Estimates for ideal, clean interfaces

According to ML-estimated r2SCAN+rVV10, F-43m BeTe(100) on F-43m AlAs(100) has an interfacial work of separation of 2 J m⁻².
At the ML-estimated r2SCAN+rVV10 level, Fm-3m LaTe(100) on P42/mnm MgSb2O6(100) (remark: this method failed a lab check: work of separation) shows an interfacial work of separation of 2.59 J m⁻².
According to ML-estimated r2SCAN+rVV10, HoHg (110) grown on Ti3InN (111) has an interfacial work of separation of 2.75 J m⁻².
According to ML-estimated r2SCAN+rVV10, Pm-3m HoHg(110) on P-6m2 TaN(11-20) has an interfacial work of separation of 3.43 J m⁻².
At the ML-estimated r2SCAN+rVV10 level, Fm-3m SnTe(110) on Pnma ThS2(100) shows an interfacial work of separation of 0.43 J m⁻².
According to ML-estimated r2SCAN+rVV10, Ti5Se4 (100) grown on Mo5Si3 (101) has an interfacial work of separation of 1.75 J m⁻².
According to ML-estimated r2SCAN+rVV10, LaRh (010) grown on Ba2ZnN2 (001) (remark: this method failed a lab check: work of separation) has an interfacial work of separation of 1.87 J m⁻².
According to ML-estimated r2SCAN+rVV10, Zr5Al3C (10-10) grown on TlI (010) (remark: this method failed a lab check: work of separation) has an interfacial work of separation of 0.74 J m⁻².
According to ML-estimated r2SCAN+rVV10, Ta2Si (112) grown on MgPdF6 (0001) (remark: this method failed a lab check: work of separation) has an interfacial work of separation of 5.49 J m⁻².
According to ML-estimated r2SCAN+rVV10, Pnma NiSi(011) on P4/nmm AgLaOS(001) (remark: this method failed a lab check: work of separation) has an interfacial work of separation of 2.01 J m⁻².
According to ML-estimated r2SCAN+rVV10, P-3m1 SiTe2(0001) on P63/mcm Zr5Si3(10-10) has an interfacial work of separation of 2.7 J m⁻².
According to ML-estimated r2SCAN+rVV10, hexagonal La (0001) grown on MgAl2Se4 (0001) (remark: this method failed a lab check: work of separation) has an interfacial work of separation of 0.82 J m⁻².
At the ML-estimated r2SCAN+rVV10 level, Ti3AlN (111) grown on CoSi2 (111) shows an interfacial work of separation of 3.86 J m⁻².
At the ML-estimated r2SCAN+rVV10 level, P63/mmc Ta2AlC(0001) on Pnma IrSi(011) shows an interfacial work of separation of 4.76 J m⁻².
According to ML-estimated r2SCAN+rVV10, R-3c FeBO3(10-14) on Fm-3m RbCl(100) has an interfacial work of separation of 0.41 J m⁻².
According to ML-estimated r2SCAN+rVV10, Nb2B3 (010) grown on hexagonal CdSe (10-10) (remark: this method failed a lab check: work of separation) has an interfacial work of separation of 1.65 J m⁻².
According to ML-estimated r2SCAN+rVV10, YPt3 (100) grown on Ta2B (211) has an interfacial work of separation of 5.14 J m⁻².
According to ML-estimated r2SCAN+rVV10, YSF (0001) grown on K2SnCl6 (111) has an interfacial work of separation of 0.37 J m⁻².
At the ML-estimated r2SCAN+rVV10 level, LaPd3 (111) grown on TaO2 (110) shows an interfacial work of separation of 1.78 J m⁻².
At the ML-estimated r2SCAN+rVV10 level, Cmcm La3TaO7(100) on F-43m AlP(100) shows an interfacial work of separation of 1.86 J m⁻².
According to ML-estimated r2SCAN+rVV10, hexagonal CuAlO2 (10-10) grown on BaSrTi2O6 (110) [perovskite (100)] has an interfacial work of separation of 0.98 J m⁻².
At the ML-estimated r2SCAN+rVV10 level, Y4C5 (010) grown on TaIrTe4 (001) shows an interfacial work of separation of 1.32 J m⁻².
According to ML-estimated r2SCAN+rVV10, Mo (100) grown on Ni3P (110) has an interfacial work of separation of 4.01 J m⁻².
At the ML-estimated r2SCAN+rVV10 level, Fd-3m YRh2(110) on Fm-3m CdF2(110) (remark: this method failed a lab check: work of separation) shows an interfacial work of separation of 2.58 J m⁻².
At the ML-estimated r2SCAN+rVV10 level, LaSb (100) grown on RhSi (100) shows an interfacial work of separation of 2.09 J m⁻².
According to ML-estimated r2SCAN+rVV10, a film of Fe (110) on ZrO2-ended BaZrO3 (001) (cubic perovskite structure) (remark: this method failed a lab check: a work of adhesion's change between two substrates) has an interfacial work of separation of 1.64 J m⁻².
According to ML-estimated r2SCAN+rVV10, Rb2PbCl6 (111) grown on AlNbO4 (001) has an interfacial work of separation of 0.26 J m⁻².
According to ML-estimated r2SCAN+rVV10, R-3m SrSn2As2(0001) on Pnma SrCaSi(001) (remark: this method failed a lab check: work of separation) has an interfacial work of separation of 0.85 J m⁻².
According to ML-estimated r2SCAN+rVV10, LaRu2 (111) grown on HoS (100) has an interfacial work of separation of 1.69 J m⁻².
At the ML-estimated r2SCAN+rVV10 level, Al (110) grown on cubic CdSe (110) (remark: this method failed a lab check: work of separation) shows an interfacial work of separation of 0.72 J m⁻².
According to ML-estimated r2SCAN+rVV10, tetragonal ZrO2 (100) grown on rhombohedral InSe (0001) has an interfacial work of separation of 0.48 J m⁻².
At the ML-estimated r2SCAN+rVV10 level, Zr2Ni (110) grown on VH2 (111) shows an interfacial work of separation of 3.08 J m⁻².